# Estimates from a network trained on simulations for materials that may not exist

According to ML-r2SCAN+rVV10, Sr2CuTiSe5 (Cmc21) has a dielectric loss factor ε″ at 633 nm wavelength of 5.4.
According to ML-r2SCAN meta-GGA, Ba3LaZn4 (P4/mmm) has a dielectric loss factor ε″ at 633 nm wavelength of 14.1.
At the ML-r2SCAN meta-GGA level, WAuGe2 (R-3m) shows a dielectric loss factor ε″ at 633 nm wavelength of 22.8.
At the ML-r2SCAN meta-GGA level, HfIrCuIn (F-43m) shows a dielectric loss factor ε″ at 633 nm wavelength of 12.4.
According to ML-r2SCAN meta-GGA, MoZnBN (P21/m) has a dielectric loss factor ε″ at 633 nm wavelength of 18.9.
At the ML-r2SCAN meta-GGA level, SrPdPt4 (P-6m2) shows a dielectric loss factor ε″ at 633 nm wavelength of 22.1.
At the ML-r2SCAN meta-GGA level, Gd2Zr5Pd5 (Cmmm) shows a dielectric loss factor ε″ at 633 nm wavelength of 17.7.
At the ML-r2SCAN meta-GGA level, Np2Ti6Cu9Pt12 (C2/m) shows a dielectric loss factor ε″ at 633 nm wavelength of 26.5.